Predictions of a model fitted to DFT for materials that may not exist (not first-principles results)

## Sc₄AsSe₃ (space group Pm3̄m, No. 221)
ML-r²SCAN results
phonon-limited resistivity at 300 K: 32.1 μΩ cm